Rough figures, taken from calculations and perturbed at random.

This section concerns a F-43m AlSb(110)/Cmcm BaPdS2(110) junction, whose conduction band offset ΔE_c (positive if lower in the substrate) in approximate r²SCAN+rVV10 with HSE06 band edges is 1.4 eV.
Checked the approximate r²SCAN+rVV10 with HSE06 band edges conduction band offset ΔE_c (positive if lower in the substrate) for a F-43m TiCoSb(110)/Pmc2_1 ScAlN2(010) [wurtzite (10-10)] junction and got about -0.85 eV.
Approximate r²SCAN+rVV10 with HSE06 band edges | P41212 SiO2(100) on P-4m2 InGaP2(100) [zincblende (110)] | conduction band offset ΔE_c (positive if lower in the substrate) | 2.99 eV
Next is a R-3m RbPrSe2(10-14)/Pnnm OsSb2(110) junction (remark: 4f levels left out), where approximate r²SCAN+rVV10 with HSE06 band edges puts the conduction band offset ΔE_c (positive if lower in the substrate) at 0.7 eV.
The predicted conduction band offset ΔE_c (positive if lower in the substrate) for a R3c BaB2O4(11-20)/R3m InSe(0001) junction, using approximate r²SCAN+rVV10 with HSE06 band edges, is 4.40 eV.
For the conduction band offset ΔE_c (positive if lower in the substrate) of I-42m Cu2CdGeSe4(001) on I4/mmm SnF4(001), approximate r²SCAN+rVV10 with HSE06 band edges yields 0.0 eV.
The approximate r²SCAN+rVV10 with HSE06 band edges prediction for the conduction band offset ΔE_c (positive if lower in the substrate) of a Pnma MoO3(100)/Cmc2_1 Bi2SiO5(100) junction is about -1.91 eV.
When a Pca2_1 PtGeSe(010)/C2/m Ga2O3(100) junction is treated with approximate r²SCAN+rVV10 with HSE06 band edges, the conduction band offset ΔE_c (positive if lower in the substrate) is -1.4 eV.
Approximate r²SCAN+rVV10 with HSE06 band edges predicts the conduction band offset ΔE_c (positive if lower in the substrate) for Fm-3m GeTe(111) on P-3m1 SnS2(0001) to be 0.3 eV.
The predicted conduction band offset ΔE_c (positive if lower in the substrate) for a R-3m KLaO2(0001)/P6_3/m Si3N4(0001) junction, using approximate r²SCAN+rVV10 with HSE06 band edges, is -1.40 eV.
If approximate r²SCAN+rVV10 with HSE06 band edges is used for a P-4m2 InGaSb2(100) [zincblende (110)]/Pnma CaSnO3(100) junction, the resulting conduction band offset ΔE_c (positive if lower in the substrate) is about -1.67 eV.
Turning to a P-4m2 AlInAs2(100) [zincblende (110)]/I4/mmm La2O2Te(103) junction, the approximate r²SCAN+rVV10 with HSE06 band edges conduction band offset ΔE_c (positive if lower in the substrate) amounts to about -0.85 eV.
